According to ML-r2SCAN, amorphous Zn78Y22 (remark: a learned potential made the glass) has a density of 6.42 g/cm³.

At the ML-r2SCAN+rVV10 level, amorphous 68SnO2-32SiO2 (mol%) (remark: a learned potential made the glass) shows a density of 5.09 g/cm³.

According to ML-r2SCAN+rVV10, amorphous La0.52Zr0.48O1.421N0.212 (remark: a learned potential made the glass) has a density of 5.86 g/cm³.

According to ML-r2SCAN+rVV10, amorphous 77.8Al2O3-7.4Y2O3-14.8HfO2 (mol%) (remark: a learned potential made the glass) has a density of 4.03 g/cm³.

At the ML-r2SCAN+rVV10 level, amorphous 57.3Al2O3-24.5Y2O3-18.2HfO2 (mol%) (remark: a learned potential made the glass) shows a density of 4.55 g/cm³.

At the ML-r2SCAN+rVV10 level, amorphous Si16Ge22Te62 (remark: a learned potential made the glass) shows a density of 4.88 g/cm³.

At the ML-r2SCAN+rVV10 level, amorphous Si0.62B0.38O1.185N0.416 (remark: a learned potential made the glass) shows a density of 2.22 g/cm³.

At the ML-r2SCAN+rVV10 level, amorphous Ga10Te71S19 (remark: a learned potential made the glass) shows a density of 5.19 g/cm³.

At the ML-r2SCAN+rVV10 level, amorphous In46P54 (remark: a learned potential made the glass) shows a density of 5.30 g/cm³.

According to ML-r2SCAN+rVV10, amorphous Bi90Zr10 oxide (remark: a learned potential made the glass) has a density of 8.07 g/cm³.

According to ML-r2SCAN+rVV10, amorphous 33.3In2O3-39.7GeO2-8.5Y2O3-18.4TeO2 (mol%) (remark: a learned potential made the glass) has a density of 5.83 g/cm³.

At the ML-r2SCAN+rVV10 level, amorphous Hf48Al30Ta22 oxide (remark: a learned potential made the glass) shows a density of 7.67 g/cm³.

According to ML-r2SCAN+rVV10, amorphous 66La2O3-22Ga2O3-12Al2O3 (mol%) (remark: a learned potential made the glass) has a density of 5.75 g/cm³.

At the ML-r2SCAN level, amorphous Co74W17La9 (remark: a learned potential made the glass) shows a density of 10.48 g/cm³.

According to ML-r2SCAN+rVV10, amorphous K72C28 oxide (remark: a learned potential made the glass) has a density of 3.05 g/cm³.

At the ML-r2SCAN level, amorphous Fe93Hf7 (remark: a learned potential made the glass) shows a density of 8.42 g/cm³.